Surrogate-model predictions

HZO (Pc), Na_Zr–Ti_Zr complex, chemically ordered alloy by ML-predicted HSE (remark: shallow levels aren't counted) → transition level ε(+1/0) measured from the VBM 0.68 eV
wurtzite gallium nitride, Mo_Ga–Li_i complex by ML-HSE (remark: shallow levels aren't counted) → transition level ε(+2/+1) measured down from the CBM 1.22 eV
beta-gallium(III) oxide (C2/m), C_O–Mo_Ga complex by ML-HSE → binding energy of the complex for Fermi level at the host's own trapped hole's level (positive means attraction) -3.16 eV
rutile tin dioxide, interstitial manganese (Mn_i) diffusion, q=+1 by ML-estimated HSE → migration barrier 0.62 eV
wurtzite aluminum nitride, Cl_N–Sn_Al complex by surrogate HSE → binding energy of the complex for Cl_N× + Sn_Al′ → (Cl_N–Sn_Al)′ (positive means attraction) 1.47 eV
wurtzite beryllium oxide, beryllium-vacancy-assisted migration of beryllium-site tantalum, q=+1 by ML-estimated r²SCAN → migration barrier 2.68 eV
cubic diamond (carbon), Ti_C–O_i complex by estimated HSE → binding energy of the complex for Ti_C• + O_i× → (Ti_C–O_i)• (positive means attraction) 2.56 eV
3C-silicon carbide, Te_C–Ti_C complex by surrogate HSE (remark: shallow levels aren't counted) → transition level ε(+3/+2) measured down from the CBM 1.95 eV
zinc-blende SiGe (F-43m), B_Si–Lu_Ge complex, chemically ordered alloy by surrogate HSE (remark: shallow levels aren't counted) → acceptor ionization energy (0/−1) 0.49 eV
h-BN (P6<sub>3</sub>/mmc), B-site Zn next to B-site Lu by ML-estimated HSE → binding energy of the complex for Lu_B• + Zn_B• → (Lu_B–Zn_B)•• (positive means attraction) 1.14 eV
zinc-blende ZnS, interstitial iodine (I_i) diffusion, q=-1 by surrogate r²SCAN → migration barrier 0.68 eV
rutile germania, interstitial phosphorus (P_i) diffusion, q=-1 by ML-r²SCAN → migration barrier 1.6 eV
zinc-blende gallium arsenide, interstitial manganese (Mn_i) diffusion, q=0 by ML-estimated r²SCAN → migration barrier 0.42 eV
wurtzite zinc oxide, interstitial nickel (Ni_i) diffusion, q=0 by ML-predicted r²SCAN → migration barrier 0.68 eV
monoclinic ZrO2 (P21/c), Fe on Zr's site next to Ga on Zr's site by estimated HSE (remark: shallow levels aren't counted) → transition level ε(−1/−2) measured from the VBM 1.54 eV
rutile TiO2 (P42/mnm), In on Ti's site next to Te on O's site by ML-predicted HSE → binding energy of the complex for In_Ti′ + Te_O× → (In_Ti–Te_O)′ (positive means attraction) 0.13 eV